Within ML-DFT (r2SCAN), YAsO3 in No. 14 (remark: without LO-TO splitting) is found to have a highest optical phonon frequency at Γ of 780 1/cm. amorphous In13Sn12Te75 was studied in ML-r2SCAN with HSE06's shift (remark: a learned potential made the glass; this method failed a lab check), where its predicted Tauc-plot optical bandgap equals 0.4 eV. Within ML-r2SCAN+rVV10 with HSE06 band edges, scandium-site calcium (CaSc) in ScInTe3 in No. 36 (in the growth that favours it most) (remark: further charges may be stable) is found to have a formation energy for EF in the middle of the band gap of 0.3 eV. Within ML-DFT (r2SCAN), Ba3PtGe3 in No. 12 is found to have a bulk modulus B0 of 39 GPa.